Approximate values: calculated results with some random noise added.

Our approximate hybrid DFT (HSE06) estimate of the E_rel (Ga site, In0.5Ga0.5As interior, main interface site = 0) for an interfacial Cd impurity occupying the Al, Ga or In site in the In0.5Al0.5As-on-In0.5Ga0.5As(001) heterostructure (1.44×10¹⁴/cm²) is -0.02 eV.
In this work, the binding energy of the complex (energy released on pairing) for neutral defects for a nitrogen atom occupying a sulfur lattice site complexed with a nitrogen atom occupying a sulfur lattice site in molybdenite (molybdenum disulphide) (P63/mmc) at the approximate hybrid DFT (HSE06) level is about 0.51 eV.
The segregation energy from bulk In0.5Al0.5P obtained with approximate DFT (r2SCAN) for an interfacial Mg impurity occupying the Al, Ga or In site in the In0.5Al0.5P-on-In0.5Ga0.5P(001) heterostructure (0.78×10¹⁴/cm²) is about -0.19 eV.
At the approximate hybrid DFT (HSE06) level, the segregation energy from bulk Si for H in an interfacial interstitial site of the Ge-on-Si(111) heterostructure (1.95×10¹⁴/cm²) is about -0.04 eV.
The approximate r2SCAN+rVV10 with HSE06 band edges data give the CBO (YOI relative to MoTeSe) for a vertical YOI/MoTeSe heterostructure of monolayers as 1.77 eV.
Note on 1L-PtS2 in contact with Bi(0001): unrelaxed work of separation W_sep with approximate r2SCAN+rVV10 is about 0.40 J/m^2.
Estimated Φ_Bn shift for Se_Si in the film at the a-Ti0.50Si0.50/Si interface (wide sample 9, site 1, coordination: 2 Ti, 2 Si) (approximate HSE06 (Ansatz, unrelaxed)): about -0.26 eV.
For reference, the approximate hybrid DFT (HSE06) binding energy of the complex (energy released on pairing) for neutral defects for the fluorine interstitial complexed with a scandium atom occupying a zirconium lattice site in monoclinic zirconium dioxide (P21/c) (remark: Sc_Zr–F_i(0) can rearrange into a lower defect; the host may rearrange around Sc_Zr–F_i(0); Sc_Zr–F_i can rearrange into a lower defect; the host may rearrange around F_i(0); F_i can rearrange into a lower defect) is about 0.9 eV.
